{"formula": "β-(AlxGa1−x)2O3 (x = 0.25)/β-(AlxIn1−x)2O3 (x = 0.75) heterojunction, strained to β-Al1.5In0.25Ga0.25O3 (001)", "xc": "an ML model of a dielectric-dependent hybrid + SOC", "remark": "this method failed a lab check", "hole barrier from the first layer into the second [eV]": 0.20}